# Approximate values from a learned model

[ML-GGA-PBEsol] Y3Ga10Co3 in P6/mmm, no. 191, (20-21) face: electron work function = 4.09 eV
[ML-GGA-PBEsol] Zr4PtN2 in Cmcm, no. 63, (023) face: electron work function = 3.49 eV
[ML-r²SCAN] crystalline Nb3MoN4 electrode on a-HfO2, interfacial oxygen 7 nm⁻² (remark: a learned potential made the glass): work of separation W_sep without relaxation = 4.05 J/m²
[ML-r²SCAN] TiMo4W3C8 in P63/mmc: K0 = 360 GPa
[ML-r2SCAN+U] GdPSe3 in Pnma, no. 62: predicted band gap Eg = 0.74 eV
[an ML model of a dielectric-dependent hybrid+SOC] AgNbO3/PbTiO3 on BaSnO3(001) (remark: this method failed a lab check): Ec(PbTiO3) - Ec(AgNbO3) = 0.38 eV
[ML-r²SCAN] Cs2Se(IO3)6 in R-3, no. 148, at 300 K: κL (isotopically pure) = 1.11 W m⁻¹ K⁻¹
[ML-HSE06] Rb4V2O7 in P212121, no. 19: predicted band gap Eg = 5.28 eV
[ML-r²SCAN] PrRhSc in P-62m, no. 189: Drude plasma energy ħΩ_p = 2.56 eV
[ML-HSE06 with spin-orbit coupling where it matters, over all directions] Be2AlCN in R3m, no. 160: CBM effective mass = 0.40 mₑ
[ML-r²SCAN] Y5Pd2Ag in I4/mcm, no. 140, (001) face: H adsorption energy (r2SCAN) = -1.00 eV
[ML-r2SCAN+rVV10] double-layer HfNCl (remark: this method failed a lab check): separation energy per unit area = 0.251 J/m²
[ML-r²SCAN] Nd2Y8Fe4O21 in R3, no. 146: mh = 9.9 mₑ
[ML-HSE06] Ti3V3Au4Se4O23 in P41: ion-clamped dielectric constant = 4.60
[ML-r²SCAN] Mn electrode on a-Al2O3 (remark: a learned potential made the glass; this method failed a lab check): effective work function = 4.24 eV
[ML-r2SCAN+rVV10 with HSE06 band edges] Al3Sc(111) on MgF2(101) (rutile structure): ΦBn = 2.66 eV
[ML-r²SCAN] NaY5W12O32 in P2/m, no. 10, (001) face: IP = 3.39 eV
[ML-HSE06] amorphous 46SrO–44SiO2–10TiO2 (mol%) (remark: a learned potential made the glass): predicted band gap Eg including band-tail states = 4.85 eV
[ML-HSE06 on a learned potential's paths] Al2RhSbO6 in C2/m, no. 12, Al vacancy diffusion, ion charge: 2, path: the easiest: barrier height for migration = 1.91 eV
[ML-r2SCAN+U] Hf2Sn4Nb2O13 in C2, no. 5: mh = 1.56 mₑ
[ML-r²SCAN] Ga2Hf3TiRh6 in C2/m, no. 12: E_form = -0.91 eV atom⁻¹
[ML-r2SCAN+rVV10] AlB3NS2Cl5 in P-1, no. 2: CBM effective mass = 3.2 mₑ
[an ML model of the study of a defect (r2SCAN, against HSE06's band edges, with one trapped carrier's self-interaction removed)] Bi2MoO6 in Aea2, no. 41, H in an interstitial position (remark: further charges may be stable): ΔEf of the defect at midgap under optimal growth conditions for its formation = -0.23 eV
[ML-r2SCAN+rVV10] K2ZnV2O7 in P-421m, no. 113, (101) face: surface energy per unit area = 0.55 J/m²